formula	symmetry	method	B0 [GPa]
triclinic Hf4C3As	P1, No. 1	ML-r2SCAN+rVV10	209